# Estimates from a network trained on simulations for possibly hypothetical materials (not calculations)

With ML-r2SCAN+U, we obtain for monoclinic TmSbO<sub>3</sub> (P2<sub>1</sub>/m) (remark: 4f levels left out) an estimated direct band gap of 2.15 eV.
With ML-HSE06, we obtain for monoclinic W<sub>5</sub>F<sub>12</sub> (P2<sub>1</sub>/c) an estimated direct band gap of 2.62 eV.
Calculations on triclinic Ba<sub>6</sub>Li<sub>2</sub>Nb<sub>2</sub>Mo<sub>2</sub>C<sub>3</sub>O<sub>23</sub> (P-1) with ML-HSE06 yield an estimated direct band gap of 3.29 eV.
Calculations on tetragonal Mg<sub>4</sub>CaO<sub>5</sub> (I4<sub>1</sub>) with ML-r2SCAN+U yield an estimated direct band gap of 5.07 eV.
Calculations on rhombohedral Sc<sub>4</sub>Te<sub>3</sub>S<sub>3</sub> (R3m) with ML-r2SCAN+rVV10 yield an estimated direct band gap of 0.95 eV.
Calculations on ScLiNiF6 (P-31c) with ML-r2SCAN+U yield an estimated direct band gap of 5.42 eV.
Calculations on monoclinic BaCdFeF<sub>7</sub> (P2/c) with ML-r2SCAN+U yield an estimated direct band gap of 3.79 eV.
With ML-HSE06, we obtain for Ag24TaP7Se32 (Cm) an estimated direct band gap of 1.47 eV.
Calculations on rhombohedral Zn<sub>2</sub>BiTlO<sub>6</sub> (R3) with ML-HSE06 yield an estimated direct band gap of 1.24 eV.
With ML-HSE06, we obtain for orthorhombic K<sub>3</sub>Be<sub>2</sub>PaO<sub>6</sub> (Pccn) an estimated direct band gap of 5.05 eV.
Calculations on monoclinic LiIn<sub>2</sub>I<sub>6</sub> (C2/c) with ML-HSE06 yield an estimated direct band gap of 1.98 eV.
With ML-r2SCAN, we obtain for hexagonal Y<sub>4</sub>MnOSe<sub>6</sub> (P6<sub>3</sub>mc) an estimated direct band gap of 2.05 eV.
Calculations on Y(SeO3)(OH) (P-1) with ML-r2SCAN yield an estimated direct band gap of 4.91 eV.
With ML-r2SCAN+U, we obtain for orthorhombic SrEr<sub>2</sub>MgO<sub>5</sub> (Pnma) (remark: 4f levels left out) an estimated direct band gap of 4.39 eV.
Calculations on monoclinic CsCrS<sub>4</sub> (Cc) with ML-HSE06 yield an estimated direct band gap of 2.29 eV.
With ML-r2SCAN, we obtain for ScGeSe3 (R-3) an estimated direct band gap of 1.57 eV.
With ML-r2SCAN+U+rVV10, we obtain for trigonal Ba<sub>3</sub>UZr<sub>2</sub>O<sub>9</sub> (P-3m1) an estimated direct band gap of 1.07 eV.
Calculations on tetragonal Sr<sub>5</sub>OTe<sub>4</sub> (I4) with ML-r2SCAN+rVV10 yield an estimated direct band gap of 2.51 eV.
With ML-HSE06, we obtain for triclinic C<sub>14</sub>H<sub>14</sub>INO (P-1) an estimated direct band gap of 3.64 eV.
With ML-HSE06, we obtain for orthorhombic LiCoVO<sub>4</sub> (Imma) an estimated direct band gap of 2.74 eV.
With ML-r2SCAN, we obtain for orthorhombic BaLaCuS<sub>3</sub> (Pnma) an estimated direct band gap of 1.37 eV.
Calculations on rhombohedral BaCuTi(AsO<sub>4</sub>)<sub>3</sub> (R3c) with ML-r2SCAN yield an estimated direct band gap of 1.39 eV.
With ML-HSE06, we obtain for orthorhombic BaCdOSe (Cmc2<sub>1</sub>) an estimated direct band gap of 2.59 eV.
With ML-GW (G0W0@r2SCAN), we obtain for rhombohedral ScF<sub>3</sub> (R-3c) an estimated direct band gap of 9.52 eV.
Calculations on monoclinic SbO<sub>2</sub>F (P2<sub>1</sub>/c) with ML-r2SCAN yield an estimated direct band gap of 2.25 eV.
With ML-r2SCAN+U, we obtain for SrFe2Ta2(PO4)6 (R3) an estimated direct band gap of 3.15 eV.
With ML-r2SCAN, we obtain for monoclinic Cs<sub>2</sub>BaGeO<sub>4</sub> (P2<sub>1</sub>/c) an estimated direct band gap of 4.06 eV.
With ML-HSE06, we obtain for trigonal LiLuTeS (P3m1) an estimated direct band gap of 3.16 eV.
Calculations on tetragonal CuO<sub>2</sub> (I-42d) with ML-r2SCAN+U yield an estimated direct band gap of 0.91 eV.
With ML-HSE06, we obtain for monoclinic Zn<sub>2</sub>V<sub>2</sub>O<sub>7</sub> (P2<sub>1</sub>/c) an estimated direct band gap of 4.23 eV.
Calculations on Na2PbPtBr6 (R3) with ML-HSE06 yield an estimated direct band gap of 2.64 eV.
With ML-r2SCAN+rVV10, we obtain for PH13C15ClO4 (P21/c) an estimated direct band gap of 2.39 eV.